Zr5CrCo4 (P4/mmm) / ML-r²SCAN / formation energy: -0.18 eV/atom
K2ZrO3 (C2/m) / ML-r²SCAN / bulk modulus: 83 GPa
Ta6Mo12As3Au3C10 (Amm2) / ML-r²SCAN / plasma frequency: 2.74 eV
Fm-3m Rh(110) on Pbcn MgTe2O5(010) / ML-r2SCAN+rVV10 with HSE06 band edges (remark: this method failed a lab check) / electron barrier: 2.05 eV
LaScO3/SrHfO3 on LaAlO3(001) / an ML model of a dielectric-dependent hybrid+SOC (remark: this method failed a lab check) / hole barrier from the first layer into the second: 0.54 eV
VW3Mo8 (Immm) / ML-r²SCAN / shear modulus: 131 GPa
Mg10Ge3O14F4 (Pnnm, No. 58) / ML-HSE06 / electronic permittivity: 2.69
Zr0.8Si0.2O1.2/gallium nitride interface / ML-r2SCAN with hybrid band edges (remark: a learned potential made the glass; this method failed a lab check) / electron barrier: 1.41 eV
Na4NbO4 (I4/mmm, No. 139), neutral V(Nb) center, niobium chemical potential at its upper limit / ML-r²SCAN / formation energy: 2.79 eV
La5Sn (Cmmm, No. 65) / ML-r²SCAN / predicted band gap: 0.00 eV
P4/ncc Sr3SiO5(110) on R-3m MgAl2Se4(0001) / ML-r2SCAN+rVV10 (remark: this method failed a lab check) / work of separation: 0.31 J/m²
GdInO (P4/nmm), (102) surface / ML-r²SCAN / adsorption energy of CH3 by r2SCAN: 0.30 eV
CdSe/Al0.6875Ga0.3125Sb on In0.3125Ga0.6875Sb(001) / ML-HSE06+SOC (remark: this method failed a lab check) / hole barrier from the first layer into the second: -1.16 eV
LaTi6CuMoO16 (Cccm) / ML-r2SCAN+U / electron effective mass: 6.5 m_e
cadmium(10-10)–1L bismuth oxychloride interface / ML-r2SCAN+rVV10 / unrelaxed work of separation: 0.27 J/m²
titanium ditelluride–1L h-BN interface / ML-r2SCAN+rVV10 / unrelaxed work of separation: 0.25 J/m²
MoO(SO4) (P-1, No. 2), calculated at 300 K / ML-r2SCAN+U / isotopically pure lattice thermal conductivity: 4.1 W/(m K)
amorphous Sb26S74 / ML-r2SCAN+D3 (remark: a learned potential made the glass) / formation energy: -0.07 eV/atom
Sn35B2Se10S28 (Pc, No. 7) / ML-HSE06+SOC / electron effective mass: 0.48 m_e
Ba3Ti in contact with alumina / ML-r²SCAN (remark: a learned potential made the glass) / unrelaxed work of separation: 2.59 J/m²
lanthanum borate (100) with a sodium fluoride (100) overlayer / ML-r2SCAN+rVV10 with HSE06 band edges / valence offset (film less substrate): -2.43 eV
Sc2MoAs (Cmcm, No. 63) / ML-r²SCAN / resistivity at 300 K: 58 μΩ cm
RbGa4Pt6Pb (P4/mmm, No. 123) / ML-r²SCAN / plasma energy in r2SCAN: 4.59 eV
Mn5Ge15S24Cl32 (P-3, No. 147) / ML-r2SCAN+rVV10 / predicted band gap: 0.62 eV